ML-r²SCAN+rVV10 predicts that Mg4IrBi4 (No. 137) has a plasma frequency of 3.35 eV.
ML-r2SCAN predicts that Cl in Ti at 700 K has a free energy of segregation to grain boundaries of -0.37 eV.
ML-r2SCAN predicts that Pt3Cu on amorphous HfSiO4 (remark: a learned potential made the glass) has a unrelaxed work of separation of 0.90 J/m².
ML-r2SCAN gives a dilute Sb impurity in bcc Ba a heat of solution from its element of -2.13 eV.
ML-r²SCAN+rVV10 with HSE06 band edges predicts that F-43m AlP(110) on Imm2 SrSi6N8(010) has a valence offset (film less substrate) of 0.69 eV.
ML-r²SCAN+rVV10 with HSE06 band edges gives Fm-3m RbF(100) on F-43m SiC(110) a valence offset (film less substrate) of -3.82 eV.
ML-r²SCAN with HSE06 band edges gives Mg_Sc in orthorhombic perovskite ScYO3 (remark: further charges may be stable) a transition level above valence band (0/-1) of 0.79 eV.
ML-r²SCAN+rVV10 predicts that non-crystalline La0.59Ta0.34Te0.05Si0.02O1.88 (remark: a learned potential made the glass) has a formation energy of -3.42 eV/atom.
ML-HSE06 predicts that LiMn6O12 (No. 1) has an estimated band gap of 2.01 eV.
ML-r²SCAN+U and HSE06 gives Ba6BiFe(BO3)6 (R-3) a static permittivity of 14.4.
ML-r²SCAN with HSE06's shift predicts that non-crystalline Ti0.61Se0.15S0.24 (remark: a learned potential made the glass; this method failed a lab check) has an estimated Tauc gap of 2.98 eV.
ML-r²SCAN+rVV10 predicts that cesium chloride (110) deposited on Cu2ZnGeTe4(001) (remark: this method failed a lab check) has a work of separation of 0.35 J/m².
ML-r2SCAN predicts that ordered Ga0.875Al0.125N (No. 8) has a mean linear thermal expansion at 300 K of 3.7 ppm/K.
ML-r2SCAN predicts that ordered Mg0.5Cd0.5GeAsP (No. 5) has a mean linear thermal expansion at 300 K of 5.6 ppm/K.
ML-r2SCAN predicts that the (01-11) RbK2YV2O8 surface (No. 164) has a surface energy of 0.53 J/m2.
an ML model of the study of adsorption in HSE06 (starting from r²SCAN's structures) predicts that the (100) surface of BaFe5CoGe3 (Pmm2) has an adsorption energy of O by HSE06 of -1.12 eV.
ML-PBEsol gives NiZn2 (No. 65) a phonon-limited resistivity at 300 K of 6.5 μΩ cm.
ML-r²SCAN+U predicts that Mg2TlCoSbO7 (Cc) has a bulk modulus of 146 GPa.
ML-r2SCAN gives HfW2Ag9 (No. 166) a plasma frequency of 4.25 eV.
ML-r²SCAN+rVV10 with HSE06 band edges gives Fm-3m Cu(110) on P213 FeSi(110) (remark: this method failed a lab check) an electron barrier of 0.84 eV.
ML-r²SCAN+U predicts that CoTcNi2F10 (No. 162) has an energy of formation of -2.31 eV/atom.
ML-r²SCAN+rVV10 gives non-crystalline Si0.73B0.21Al0.06O1.86 (remark: a learned potential made the glass) a Young's modulus of 56 GPa.
ML-HSE06 predicts that SrCaNiSe3 (C2/m) has an estimated band gap of 1.49 eV.
ML-HSE06 predicts that Be_Ga in HgGa4Sb4Te (No. 160) (remark: further charges may be stable) has a transition level above valence band (0/-1) of 0.02 eV.